Surrogate-model predictions

formula  theory  remark  ideal work of separation (W_sep) [J m⁻²]
TiAlN2(001) (P4/mmm) [rock salt (100)] grown on Al(100) (Fm-3m)  ML-predicted r²SCAN+rVV10  -  2.19
Im-3m Fe(110) on R-3m CuAlO2(01-12)  ML-predicted r²SCAN+rVV10  this method failed a lab check: work of separation  1.57
Ir3Ge7(110) (Im-3m) grown on YbHg(110) (Pm-3m)  ML-predicted r²SCAN+rVV10  -  2.41
SrBiO3(011) (P2_1/c) grown on Ba4Ta2O9(0001) (P6_3/m)  ML-predicted r²SCAN+rVV10  -  1.15